Predictions of a model fitted to DFT

Calculations on interstitial O (O_i) in lead titanate (PbTiO3) [P2/c, monoclinic] with ML-hybrid DFT (HSE06) (remark: further charges may be stable) yield a trap level Et − Ev (+1/0) of 0.61 eV.
Calculations on H at an interstitial site (H_i) in Ti2CaO5 [Pbam, orthorhombic] with ML-DD-RSH-CAM (remark: further charges may be stable) yield a trap level Et − Ev (+1/0) of 4.41 eV.